ML estimates for materials that may not exist (not simulated directly).

- TiGaSi (Cmcm), (131) surface: ML-DFT (r2SCAN) WF 4.18 eV
- SbCo2 (P6/mmm), (0001) surface: ML-DFT (r2SCAN) WF 4.45 eV
- MgBa2N (021) surface (Cmcm, No. 63): ML-DFT (r2SCAN) WF 2.32 eV
- AmCo2SiTe2 (111) surface (P-4m2, No. 115): ML-DFT-PBEsol WF 4.16 eV
- IrY6Si2 (10-10) surface (P-62m, No. 189): ML-DFT (r2SCAN) WF 2.89 eV
- Li3Gd3Al2Hg4 (Cmm2), (111) surface: ML-DFT (r2SCAN) WF 3.31 eV
- Ni3Co2Fe5 (20-1) surface (C2/m, No. 12): ML-DFT (r2SCAN) WF 4.47 eV
- SnPt2Ba (010) surface (Pmmn, No. 59): ML-DFT (r2SCAN) WF 3.43 eV
- trivanadium silicide (210) surface (Pm-3n, No. 223): ML-r2SCAN+rVV10 WF 4.35 eV
- Ca4Mg5Ge (110) surface (P4/mmm, No. 123): ML-DFT (r2SCAN) WF 3.12 eV
- Ca4Ge7 (Cm), (101) surface: ML-DFT (r2SCAN) WF 3.53 eV
- BiAu3 (211) surface (Pm-3m, No. 221): ML-r2SCAN+rVV10 WF 4.61 eV
- Ga3NiSr2 (111) surface (Fmmm, No. 69): ML-DFT (r2SCAN) WF 3.14 eV
- Nb3Zr (Cmcm), (110) surface: ML-DFT (r2SCAN) WF 3.78 eV
- In2N (211) surface (P42/mnm, No. 136): ML-DFT-PBEsol WF 4.06 eV
- Au2Ru3Bi6Cd3Y6 (201) surface (P4/mmm, No. 123): ML-r2SCAN+rVV10 WF 3.90 eV
- V4Ta3Sc8Tb9 (10-17) surface (R-3m, No. 166): ML-DFT (r2SCAN) WF 3.14 eV
- Ba2AgY (001) surface (P4/nmm, No. 129): ML-DFT-PBEsol WF 2.44 eV
- GaSr8Ge2 (001) surface (C2/m, No. 12): ML-DFT (r2SCAN) WF 2.55 eV
- CaDyO2 (R-3m), (21-31) surface: ML-r2SCAN+rVV10 WF 3.22 eV
- GaRhCa4 (1-10) surface (P-1, No. 2): ML-DFT (r2SCAN) WF 2.80 eV
- CaVN (100) surface (F-43m, No. 216): ML-r2SCAN+rVV10 WF 2.71 eV
- PbTaYB3 (11-20) surface (P-3m1, No. 164): ML-DFT (r2SCAN) WF 3.75 eV
- RuRa (110) surface (Pm-3m, No. 221): ML-DFT (r2SCAN) WF 2.19 eV